1. SrMg4Ni2 in No. 136: ML-r2SCAN meta-GGA G-modulus 24.2 GPa
2. single-layer PtSe2 in contact with Co (0001): ML-r²SCAN+rVV10 with HSE06 band edges (remark: this method failed a lab check) electron barrier height 1.05 eV
3. GaPSe4 in No. 14: ML-r²SCAN+rVV10 bulk modulus B0 15.8 GPa
4. Ca4Mg(CN2)4F2(100) surface in No. 14: ML-r2SCAN meta-GGA ionization potential 5.74 eV
5. amorphous Ho0.8Mg0.2O1.4 on GaN: ML-r²SCAN with hybrid band edges (remark: a learned potential made the glass; this method failed a lab check; 4f levels left out) conduction band offset (barrier for electrons) 1.27 eV
6. Rb2SrZr5N8 in No. 139: ML-r2SCAN meta-GGA bulk modulus B0 132 GPa
7. Y6Tm2Co7Si19(110) surface in No. 65: ML-r2SCAN meta-GGA surface energy 1.58 J/m^2
8. film of Re on InAlP2 (110): ML-r2SCAN meta-GGA interfacial energy σ 1.27 J/m^2
9. amorphous Si65B35 oxynitride with 37% N: ML-r²SCAN with HSE06's shift (remark: a learned potential made the glass; this method failed a lab check) predicted optical band gap Eg from the Tauc plot 5.33 eV
10. BaP2TeO8 in No. 155, at 300 kelvin: ML-r²SCAN+U lattice thermal conductivity without isotope scattering 1.50 W m⁻¹ K⁻¹
11. strontium in titanium at 600 K: ML-r2SCAN meta-GGA segregation free energy at grain boundaries (ΔF_seg) -0.49 eV
12. Hf6N(201) surface in No. 51: ML-r2SCAN meta-GGA surface energy 2.16 J/m^2
13. single-layer α-In2Se3 (tetrahedral In down) in contact with PdBi2: ML-r²SCAN+rVV10 Wad (unrelaxed) 0.32 J/m^2
14. osmium(IV) oxide(100) surface in No. 205: ML-r²SCAN+rVV10 surface energy 2.18 J/m^2
15. niobium dicarbide(20-1) surface in No. 12: ML-r2SCAN meta-GGA surface energy 1.47 J/m^2
16. YPt2 on AlN(000-1): ML-r²SCAN with HSE06 band edges (remark: this method failed a lab check) electron barrier height 1.87 eV